Surrogate-model predictions

{"compound": "4H-carborundum", "system": "substitutional vanadium impurity at the Si site neighboring a substitutional Be impurity at the Si site", "method": "estimated HSE06 hybrid DFT", "E_bind for Fermi level in the middle of the gap (> 0 is attractive) [eV]": 0.7}
{"compound": "monoclinic HfO2", "space_group": "P21/c", "system": "vacancy of Hf next to interstitial O", "method": "surrogate HSE06 hybrid DFT", "E_bind for V_{Hf} (q = -4) + O_{i} (q = -2) ⇌ (V_{Hf}-O_{i}) (q = -6) (> 0 is attractive) [eV]": -0.61}
{"compound": "diamond cubic Si", "space_group": "Fd-3m", "system": "Ag on Si's site next to Nb on Si's site", "method": "ML-HSE06 hybrid DFT", "E_bind for Fermi level at the conduction band minimum (> 0 is attractive) [eV]": 1.52}
{"compound": "hexagonal gallium mononitride", "system": "nearest-neighbor F_{i}–Hf_{Ga} pair", "method": "ML-estimated HSE06 hybrid DFT", "E_bind for neutral pair from neutral constituents (> 0 is attractive) [eV]": 3.55}